Estimated by a model fitted to DFT

Task: estimate the surrogate HSE06 result for the C-K pair (C<sub>i</sub>–K<sub>i</sub>) in monoclinic hafnium(IV) oxide (remark: shallow levels aren't counted).
Answer: (3+/2+) thermodynamic transition level above the valence band edge 2.67 eV

Q: What does ML-HSE06 give for Se on N's site next to a vacancy of Al in wurtzite AlN (space group P63mc)?
A: The E<sub>bind</sub> (energy cost of separating the pair) for p-type limit, E<sub>F</sub> = E<sub>v</sub> is 3.72 eV.

Task: estimate the ML-estimated HSE06 result for the Be-Cl pair (Be<sub>Ti</sub>–Cl<sub>O</sub>) in anatase titanium(IV) oxide (space group I4<sub>1</sub>/amd, no. 141).
Answer: E<sub>bind</sub> (energy cost of separating the pair) for n-type limit, E<sub>F</sub> = E<sub>c</sub> 1.35 eV

Task: estimate the ML-predicted HSE06 result for the Cu-Sn pair (Cu<sub>Si</sub>–Sn<sub>Si</sub>) in diamond cubic elemental silicon (space group Fd-3m, no. 227) (remark: shallow levels aren't counted).
Answer: (+/0) thermodynamic transition level below the conduction band edge 1.07 eV

Task: estimate the ML-predicted r2SCAN result for Pd migration by the interstitial mechanism in Al2O3 (space group C2/m) (θ-phase, charge +1).
Answer: migration barrier 0.37 eV

Q: What does ML-predicted HSE06 give for the Bi-Cl pair (Bi<sub>C</sub>–Cl<sub>Si</sub>) in 3C-carborundum (space group F-43m, no. 216)?
A: The E<sub>bind</sub> (energy cost of separating the pair) for n-type limit, E<sub>F</sub> = E<sub>c</sub> is 2.26 eV.

Task: estimate the ML-predicted HSE06 result for Cd on Ga's site next to Zr on Ga's site in wurtzite GaN (space group P63mc).
Answer: E<sub>bind</sub> (energy cost of separating the pair) for Cd<sub>Ga</sub><sup>0</sup> + Zr<sub>Ga</sub><sup>+</sup> -> (Cd<sub>Ga</sub>-Zr<sub>Ga</sub>)<sup>+</sup> 0.17 eV

Q: What does surrogate r2SCAN give for diffusion of interstitial Bi in gallium sesquioxide (space group C2/m, no. 12) (β-phase, charge state +5)?
A: The migration barrier is 1.87 eV.